# Values estimated by a neural network (not first-principles results)

At the ML-r²SCAN level, Fe6Co3Ni2PtN3 (space group P21/m) shows a plasma frequency of 2.55 eV.
According to ML-r2SCAN+rVV10, the barium yttrium cadmium selenide BaY2CdSe5 (space group Fdd2, No. 43) has a shear modulus of 25.8 GPa.
At the ML-r²SCAN level, the rubidium potassium tin arsenide RbKSn2As2 (space group P3m1, No. 156) shows a static dielectric constant of 12.3.
According to ML-r²SCAN, amorphous Nb53Zn27Ba15Ta5 oxide (remark: a learned potential made the glass) has a static dielectric constant of 19.1.
At the ML-HSE06 with spin-orbit coupling where it matters, averaged at 300 K, over all directions level, Be2CuBS4 (space group Pmc2_1, No. 26) shows a mean hole mass in HSE06 of 0.87 mₑ.
According to ML-r2SCAN+rVV10 with HSE06 band edges, a TaRuSb(110)/cubic ZrO2(110) stack has a valence offset (film less substrate) of 3.47 eV.
At the ML-r²SCAN level, intermetallic FeGa2(011) surface (space group Fddd, No. 70) shows a work function of 4.45 eV.
According to ML-r2SCAN+rVV10 with HSE06 band edges, a Na2S5(110)/B2O3(01-11) stack has a valence offset (film less substrate) of 4.22 eV.
At the ML-r2SCAN+rVV10 level, amorphous Al9.9Zr9.5La9.1Ti8O63.5 (remark: a learned potential made the glass) shows a density of 4.89 g/cm³.
At the ML-r²SCAN level, intermetallic Pd3Cu5(100) surface (space group Im-3m, No. 229) shows a surface energy of 1.76 J/m2.
According to ML-r2SCAN+rVV10 with HSE06 band edges, a Bi2Te3(0001)/Rb2PtS2(011) stack has a valence offset (film less substrate) of -0.57 eV.
At the ML-r2SCAN+rVV10 with HSE06 band edges level, the WO3(010) (monoclinic tungsten trioxide type)/Zn(0001) interface shows an electron barrier of 0.12 eV.
According to ML-r2SCAN+rVV10 with HSE06 band edges, In on Te's site in GeTeS4 (space group P-1) (remark: further charges may be stable) has a transition level above valence band (0/-1) of 0.96 eV.
According to an ML model of a dielectric-dependent hybrid + spin-orbit coupling, LaGaO3/LaAl0.5Sc0.5O3 on LSAT(001) (remark: this method failed a lab check) has an electron barrier from the first layer into the second of 0.66 eV.
At the ML-r2SCAN on a learned potential's paths level, interstitial Zn (Zn_i) diffusion in intermetallic CaLuZn2 (space group P4/mmm, No. 123) (path: the easiest) shows a migration barrier of 0.19 eV.
At the ML-r2SCAN+rVV10 with HSE06 band edges level, F-43m GaAs(100) on P21/c La2SiO5(100) shows a valence offset (film less substrate) of 3.61 eV.
At the ML-r2SCAN with HSE06 band edges level, TiAl3/Si(111), with Ti segregated at the interface (remark: this method failed a lab check) shows an electron barrier of 0.40 eV.
At the ML-r²SCAN level, intermetallic Y2AgZn6 (space group P6/mmm, No. 191) shows a plasma frequency of 5.05 eV.
According to an ML model of a dielectric-dependent hybrid + spin-orbit coupling, the Ba0.5Ca0.5TiO3/SrTiO3 interface, pseudomorphic on BaTiO3(001) (remark: this method failed a lab check) has an electron barrier from the first layer into the second of 0.10 eV.
At the ML-r2SCAN+rVV10 level, amorphous Ge22.3Hf6.7Sr6.4O64.5 (remark: a learned potential made the glass) shows a density of 5.18 g/cm³.
At the ML-r²SCAN level, GeY8 (space group I4/mmm, No. 139) shows a shear modulus of 25.2 GPa.
According to ML-HSE06 on a learned potential's paths, Se migration by the interstitial mechanism in Cd8O7Se (space group F-43m) (path: the easiest) has a migration barrier of 0.54 eV.
According to ML-r2SCAN with HSE06's shift, amorphous Ge19.7Zr6.3Ti5.7Hf1.7O66.7 (remark: a learned potential made the glass; this method failed a lab check) has an estimated Tauc gap of 4.71 eV.
According to ML-r2SCAN+rVV10, GaAgSeS (space group Cc, No. 9) has a mean lattice thermal conductivity with one isotope of each element at 300 K by the Boltzmann equation in r2SCAN of 0.68 W/(m K).